Formula, Method, Work of separation without relaxation [J/m^2]
monolayer MoS2 on Ta(100), ML-r2SCAN+rVV10, 3.3
PtSe₂ monolayer/Al(110) interface, ML-r2SCAN+rVV10, 0.8